ML estimates for materials that may not exist (not simulated directly)

A C interstitial defect in strontium molybdenum oxide (SrMoO₄) (Pbcn, #60) (defect formation energy minimized over growth conditions) was studied in ML-r²SCAN with HSE06 band edges (remark: further charges may be stable), where its formation energy (E_F = E_g/2) equals 2.3 eV. Within ML-r²SCAN+rVV10, a (1 0 1)-oriented surface of IrSbSe₄ (C2/m, #12) is found to have an ionization energy of 5.3 eV.